Estimates, from a fitted model

For each compound: ML-estimated electrical resistivity ρ [microhm-centimetres]; ML-estimated melting point [K]; ML-estimated volume per atom [Å³]
PrCrSb₃ | 110, 1300, 24.5
Sm2Ga9Co5 | 55, 1300, 15.61
Y₃Cu | 130, 1100, 27.7
GdHfSi | 130, 2200, 22.3
ZrGe | 74, 2300, 18.64
PrMn₁.₆Si₀.₄ | 270, 1400, 20.5
YbSi₂ | 43, 1600, 18.34
KRe₂O₆ | 57, 1500, 13.61
Ba₂Zr₄O | 160, 1400, 26.4
MoC [Fm3̄m] | 27, 3000, 10.23
Fe0.5Mn4.5Ge3 | 260, 1200, 13.85
YIn₂Ge₂ | 35, 1000, 23.3
GdPd₁₃ | 20, 1800, 15.64
ErBi12Ru4 | 230, 1000, 26.0
Y₃Se₄ | 160, 2000, 24.6
BaAl9Ga2 | 30, 1200, 20.0
CuCo₂Te₄ | 140, 1100, 21.3
Y₄NiIr₃ | 37, 1700, 20.0
NbRhGe | 200, 1900, 15.24
VCoGa [Pnma] | 90, 1400, 12.91
LaGe₂ | 60, 1500, 23.4
Ta₀.₂₅Mo₀.₇₅ | 6.8, 2800, 16.07
Ta₀.₉₈LuMo₀.₀₂B₄ | 24, 3000, 10.09
Ni₂PRu₂ | 80, 1600, 12.05